Values estimated by a neural network for possibly hypothetical materials:

| Crystal | Symmetry | Case | Functional | Remark | Result |
|---|---|---|---|---|---|
| InGaAs (In content 56.25%)/In0.25Al0.6875Ga0.0625As heterostructure on a (001) GaAs substrate | - | - | ML-HSE06 with spin–orbit coupling | this method failed a lab check | CBO (In0.25Al0.6875Ga0.0625As relative to In0.5625Ga0.4375As) 0.66 eV |
| KTaCr5O15 | C2 | neutral v_O, O-rich regime | ML-r2SCAN+U | - | defect formation enthalpy ΔH_f 2.22 eV |
| Sc4SiS2 | Cmcm | - | ML-r²SCAN | - | plasma frequency 2.35 eV |
| α-Ti3SiC2(10-12) | - | - | ML-r²SCAN | - | vacuum work function 3.59 eV |
| a-B20.6Hf20.6O32.4N26.5 | - | - | ML-r2SCAN with HSE06's shift | a learned potential made the glass; this method failed a lab check | predicted Tauc bandgap E_g 3.84 eV |
| Hf3Ge4Mo2N12(310) | Cmmm | - | ML-r²SCAN | - | ionization potential (IP) 4.61 eV |
| a-Al18.3Y14.8Hf5.8O61.2 | - | - | ML-r2SCAN+rVV10 | a learned potential made the glass | density (d) 5.12 g cm⁻³ |
| La3Ni4As4 | I-43m | (110) surface | ML-r²SCAN | - | vacuum work function 2.98 eV |
| La4AgO7 | C2/m | - | ML-r2SCAN+U | - | predicted band gap 0.36 eV |
| In0.3125Al0.375Ga0.3125As/In0.375Al0.0625Ga0.5625As0.125P0.875 heterostructure on a (001) GaAs substrate | - | - | ML-HSE06 with spin–orbit coupling | this method failed a lab check | CBO (In0.375Al0.0625Ga0.5625As0.125P0.875 relative to In0.3125Al0.375Ga0.3125As) 0.15 eV |
| film of molybdenum(110) on lanthanum indate (001) | - | - | ML-r2SCAN+rVV10 with HSE06 band edges | - | Schottky barrier to the conduction band 0.83 eV |
| Y2MgIr2 | P4/mbm | - | ML-r²SCAN | - | predicted band gap 0.00 eV |
| film of Sc3Ir on amorphous hafnium oxide, with 4.5 interfacial O atoms per nm² | - | - | ML-r²SCAN | a learned potential made the glass; this method failed a lab check | effective work function (EWF) 3.41 eV |
| film of copper(001) on lanthanum gallate (120) | - | - | ML-r2SCAN+rVV10 with HSE06 band edges | - | Schottky barrier to the conduction band 2.34 eV |
| GaTl3P4 | P-43m | (210) surface, from the bulk band edges | ML-r²SCAN | - | ionization potential (IP) 4.78 eV |
| Cu3Au(111)–ML antimony telluride interface | - | - | ML-r2SCAN+rVV10 with HSE06 band edges | this method failed a lab check | Schottky barrier to the conduction band -0.26 eV |